| formula | method | remark | ΔE_f [eV per atom] |
|---|---|---|---|
| a-(SiO2)0.764(TiO2)0.188(Nb2O5)0.047 | ML-r2SCAN+rVV10 | a learned potential made the glass | -3.00 |
| a-(Al2O3)0.242(SrO)0.484(HfO2)0.137(TiO2)0.137 | ML-r2SCAN+rVV10 | a learned potential made the glass | -3.35 |
| Ni60Ta14B26 metallic glass (at.%) | ML-r²SCAN | a learned potential made the glass | -0.21 |
| a-(SiO2)0.691(P2O5)0.212(MgO)0.097 | ML-r2SCAN+rVV10 | a learned potential made the glass | -2.72 |